A fitted model's guesses (not first-principles results).

Q: What does ML-DFT (r2SCAN) give for Ga3 In4 Pd3 Rh4 Si7 (#99)?
A: The mean imaginary part of the interband dielectric function from 800 to 2500 nm is 35.